Learned estimates of DFT results for materials that may not exist (not first-principles results)

When Zn2As2O7 (I-43m) is calculated with ML-r2SCAN (remark: without LO-TO splitting), the highest zone-center phonon is 947 cm⁻¹.

We ran ML-r2SCAN on CsSr3SbO6 (R-3c) (remark: without LO-TO splitting) and found that its highest zone-center phonon is 606 cm⁻¹.

We ran ML-r2SCAN+rVV10 on KMgBr3 (P63/mmc) (remark: without LO-TO splitting) and found that its highest zone-center phonon is 327 cm⁻¹.

When PS2 (P-1) is calculated with ML-r2SCAN+rVV10 (remark: without LO-TO splitting), the highest zone-center phonon is 584 cm⁻¹.

We ran ML-r2SCAN+U on Na5Ca6Pu3Am2Mn4F40 (I4/mmm) (remark: without LO-TO splitting) and found that its highest zone-center phonon is 497 cm⁻¹.

We ran ML-r2SCAN on RbY2Cu3S5 (Cmcm) (remark: without LO-TO splitting) and found that its highest zone-center phonon is 348 cm⁻¹.

When B7S10 (R32) is calculated with ML-r2SCAN (remark: without LO-TO splitting), the highest zone-center phonon is 939 cm⁻¹.

When MgMnP2O7 (P-1) is calculated with ML-r2SCAN+U (remark: without LO-TO splitting), the highest zone-center phonon is 1195 cm⁻¹.

We ran ML-r2SCAN on Sr2VO4F (Pc) (remark: without LO-TO splitting) and found that its highest zone-center phonon is 892 cm⁻¹.

When YTaF8 (P1) is calculated with ML-r2SCAN+rVV10 (remark: without LO-TO splitting), the highest zone-center phonon is 716 cm⁻¹.

When BaTa2O6 (Pbam) is calculated with ML-r2SCAN (remark: without LO-TO splitting), the highest zone-center phonon is 879 cm⁻¹.

When NaBa2AlO4 (P213) is calculated with ML-r2SCAN (remark: without LO-TO splitting), the highest zone-center phonon is 768 cm⁻¹.